Estimated by a model fitted to DFT

Task: estimate the ML-estimated HSE06 result for Mn at an interstitial site directly beside a single Ca atom replacing Hf in monoclinic HfO2 (remark: shallow levels aren't counted).
Answer: ε(+2/+1) referenced to the valence band edge 1.99 eV